| crystal | space group | system | functional | remark | result |
|---|---|---|---|---|---|
| amorphous Si15Ge7Se78 | - | - | ML-r2SCAN+rVV10 | a learned potential made the glass | E 11.8 GPa |
| rhombohedral BiCaBeGa3S8 | R3m | - | ML-HSE06 hybrid DFT | - | E_form -0.90 eV atom⁻¹ |
| orthorhombic cobalt rhodium arsenide CoRhAs | Pnma | (001) surface plane | ML-DFT (PBEsol) | - | surface energy per unit area 1.59 J/m² |
| AgMg(110)/Sn-terminated SrSnO3(010) interface | - | - | ML-r2SCAN+rVV10 with HSE06 band edges | - | barrier height ΦBn 0.26 eV |
| junction between AlGaSb (87.5% Al) and AlSb on a (001) In0.125Ga0.875As substrate | - | - | ML-HSE06+SOC | this method failed a lab check | conduction band offset of AlSb with respect to Al0.875Ga0.125Sb -0.02 eV |
| cubic magnesium nickel vanadium oxide Mg24Ni7VO32 | Pm-3m | - | ML-HSE06 hybrid DFT | - | estimated bandgap energy 2.54 eV |
| orthorhombic lithium holmium titanium oxide LiHoTi2O6 | Pmc2_1 | (010) surface plane | ML-r2SCAN meta-GGA | 4f levels left out | ionisation energy 7.08 eV |
| glassy As55Te27Ge18 | - | - | ML-r2SCAN+rVV10 | a learned potential made the glass | energy of formation ΔEf 0.10 eV atom⁻¹ |
| tetragonal Cs2Cd2AsP | P4mm | (102) surface plane | ML-r2SCAN+rVV10 | - | ionisation energy 2.88 eV |
| TaNi3 on Si(110), with segregated In | - | - | ML-r2SCAN with HSE06 band edges | this method failed a lab check | barrier height ΦBn 0.54 eV |
| amorphous Hf49Al30Se21 oxynitride with 12% N | - | - | ML-r2SCAN with HSE06's shift | a learned potential made the glass; this method failed a lab check | estimated Tauc gap energy ET 4.17 eV |
| tetragonal Rb6H5I | I4_1/acd | - | ML-r2SCAN+rVV10 | - | effective mass of electrons 0.70 mₑ |
| orthorhombic Ta6Nb12Ni3GeIr2 | Pmm2 | - | ML-r2SCAN meta-GGA | - | shear modulus of elasticity 94 GPa |
| film of Ta2Ni on ZnO(10-10) | - | - | ML-r2SCAN with HSE06 band edges | this method failed a lab check | barrier height ΦBn -0.25 eV |
| tetragonal intermetallic TaW6Pt | P4/nmm | (001) surface plane | ML-r2SCAN meta-GGA | - | work function Φ 4.84 eV |
| NaGaTi2O6 | R3 | - | ML-r2SCAN meta-GGA | - | electronic contribution to the dielectric constant 4.79 |
| GaOs in contact with a-HfSiO4 | - | - | ML-r2SCAN meta-GGA | a learned potential made the glass; this method failed a lab check | WF_eff 4.28 eV |
| junction between NaTaO3 and KSbO3 on a (001) SrSnO3 substrate | - | - | an ML model of a dielectric-dependent hybrid+SOC | this method failed a lab check | conduction band offset of KSbO3 with respect to NaTaO3 -2.77 eV |
| Zn2SeS | P-4m2 | - | ML-r2SCAN meta-GGA | - | electronic part of the relative permittivity at the r²SCAN level 5.92 |
| monoclinic lead bismuth indium sulfide Pb2BiIn3S8 | C2/m | (100) surface plane | ML-r2SCAN+rVV10 | - | ionisation energy 5.51 eV |
| triclinic C22H24La2O16 | P-1 | - | ML-r2SCAN meta-GGA | - | electronic contribution to the dielectric constant 2.79 |
| Pt3Ru in contact with a-ZrO2 | - | - | ML-r2SCAN meta-GGA | a learned potential made the glass | unrelaxed W_sep 1.67 J/m² |
| junction between SiGe (3.125% Ge) and Si on a (001) Si0.25Ge0.75 substrate | - | - | ML-HSE06+SOC | this method failed a lab check | conduction band offset of Si with respect to Si0.96875Ge0.03125 -0.02 eV |
| Sr2CuFeO3S | P4/nmm | - | ML-HSE06 hybrid DFT | - | electronic contribution to the dielectric constant 5.02 |